Surrogate-model predictions

## P6/mmm HfB2(11-20) on Pm-3n Mo3Ga(100)
ML-estimated r²SCAN+rVV10 results
W_sep: 4.12 J/m2

## Pm-3m TiRu(111) on R-3 MgPSe3(0001)
ML-estimated r²SCAN+rVV10 results
remark: this method failed a lab check: work of separation
W_sep: 2.43 J/m2